SnHgEuS4 (Ama2, no. 40); ML-PBEsol+U; largest thickness coupling k2: 1.22 %
MoTlF4 (Cc, no. 9); ML-r2SCAN+U; distance to the next conduction band of its spin: 0.39 eV
La3IrIn3As2 (C2/m); ML-r²SCAN; interband ε2 (0.75 eV): 16.3
Al3CuHfLu (R3m, no. 160); ML-r²SCAN; reflectance (dip in reflectance): 47.8 %
K2Cs3Cl7 (I4/mmm, no. 139); ML-r²SCAN; Young's modulus: 15.8 GPa
PtCs2Br2Cl4 (I4/mmm, no. 139); ML-r2SCAN+rVV10; hole mass (in the ab plane): 2.66 m_e
YGeNbO6 (P42nm, no. 102); ML-r²SCAN; largest shear d: 13.1 pC/N
IrTiGe (Ima2, no. 46); ML-r²SCAN; cohesive energy with spin-orbit coupling: 5.72 eV/atom